## amorphous Se43Ge19Te38
ML-r2SCAN+rVV10 results
remark: a learned potential made the glass
Young's modulus: 16.2 GPa

## amorphous Ti70Bi30 oxide
ML-r2SCAN+rVV10 results
remark: a learned potential made the glass
Young's modulus: 94 GPa

## glassy Se$_{86}$Ag$_{14}$
ML-r2SCAN+rVV10 results
remark: a learned potential made the glass
Young's modulus: 19.4 GPa

## amorphous Si66Ca34 oxynitride with 29% N
ML-r2SCAN+rVV10 results
remark: a learned potential made the glass
Young's modulus: 98 GPa

## amorphous Hf66Al14Si11Zr9 oxide
ML-r2SCAN+rVV10 results
remark: a learned potential made the glass
Young's modulus: 140 GPa

## glassy ZrO$_{2}$-HfO$_{2}$-Al$_{2}$O$_{3}$-TiO$_{2}$ (29.5 mol% HfO$_{2}$, 13.6 mol% Al$_{2}$O$_{3}$ and 12.5 mol% TiO$_{2}$, balance ZrO$_{2}$)
ML-r2SCAN+rVV10 results
remark: a learned potential made the glass
Young's modulus: 142 GPa

## melt-quenched amorphous Ta$_{46}$Ni$_{37}$P$_{17}$
ML-r2SCAN meta-GGA results
remark: a learned potential made the glass; the modulus is about 15% above a fully relaxed glass's
Young's modulus: 173 GPa

## amorphous Ni64Sc23Ta13 oxynitride with 37% N
ML-r2SCAN+rVV10 results
remark: a learned potential made the glass
Young's modulus: 120 GPa

## amorphous Ti45Al31Hf24 oxide
ML-r2SCAN+rVV10 results
remark: a learned potential made the glass
Young's modulus: 141 GPa

## amorphous Ga98Ge2 oxide
ML-r2SCAN+rVV10 results
remark: a learned potential made the glass
Young's modulus: 117 GPa

## amorphous Fe87Zr7Mg6 oxide
ML-r2SCAN+rVV10 results
remark: a learned potential made the glass
Young's modulus: 108 GPa

## amorphous S49Ca44Ge7 oxide
ML-r2SCAN+rVV10 results
remark: a learned potential made the glass
Young's modulus: 50.5 GPa

## glassy Te$_{52}$Sb$_{33}$P$_{12}$Se$_{3}$
ML-r2SCAN+rVV10 results
remark: a learned potential made the glass
Young's modulus: 21.4 GPa

## glassy Sb$_{53}$Se$_{34}$Hf$_{13}$
ML-r2SCAN+rVV10 results
remark: a learned potential made the glass
Young's modulus: 33.0 GPa

## glassy TiO$_{2}$-La$_{2}$O$_{3}$-SiO$_{2}$ (30.7 mol% La$_{2}$O$_{3}$ and 6.5 mol% SiO$_{2}$, balance TiO$_{2}$)
ML-r2SCAN+rVV10 results
remark: a learned potential made the glass
Young's modulus: 94 GPa

## amorphous Sn38Ga29Si22Ta11 oxide
ML-r2SCAN+rVV10 results
remark: a learned potential made the glass
Young's modulus: 101 GPa